Estimates, from a fitted model

# ML-estimated volume per atom [Å³]; ML-estimated bulk modulus B [gigapascals]; ML-estimated melting temperature [K]; ML-estimated thermal conductivity [W/(cm K)]; ML-estimated Debye θ [K]
BrAsSe₆F₆ is 22.0 15.0 442 0.0071 162
Ti5HgI2Br2Cl3O is 24.0 29.2 1090 0.0097 186
K₃LiAs₄Se₈ is 28.1 17.3 703 0.0082 168
Cs₂In₂P₂S₉ is 28.1 18.7 1019 0.0087 189
Ba₄Sn₂Rh₃O₇F₁₁ is 14.86 69 1357 0.0144 290
ScSiPt₂ is 15.61 186 1920 0.136 301
Pr₂Zn₁₅Ge₂ is 16.96 81 1139 0.223 327
Pb₀.₉In₀.₁Te is 33.1 39.4 1093 0.0123 166
La₀.₇Ce₀.₃Be₀.₆Sb₂ is 25.8 71 1560 0.0409 236
K2H4S2C2O5 is 14.09 16.1 498 0.0120 254
HAg₃ is 13.95 88 919 0.95 217
Hg₀.₈Pd₀.₂Br₂ is 30.7 14.6 532 0.0052 104
Re₃O₄Br is 16.67 42.8 1316 0.053 217
FeCo2S4 is 15.22 101 1360 0.053 412
MgFe₂P₂ is 13.18 98 1521 0.063 467
Sr₂H₂Se₂O₇ (P2₁/c) is 14.00 46.0 997 0.0155 317
RbVH₈Ru₂C₄O₁₈ is 11.16 29.8 719 0.0177 325
H20C16NO is 9.03 9.5 386 0.0319 283
K₂.₄Li₀.₆AgC₄S₄N₄ is 20.8 13.4 525 0.0119 193
Li₃DyBr₆ is 25.9 20.6 833 0.0062 184
InSe₂O₅F is 14.73 30.3 885 0.0209 251
La₂Te₃Mo₀.₉₈W₀.₀₂O₁₂ is 14.97 61 1267 0.0123 294
KRbTiO3 is 17.18 55 1237 0.0161 327
NdLi₃B₂O₆ is 10.27 91 1464 0.0226 522